| Compound | Space group | Theory | Shear modulus [GPa] |
|---|---|---|---|
| Ba3La2S6Sr | C2/m, no. 12 | ML-r2SCAN+rVV10 | 34.3 |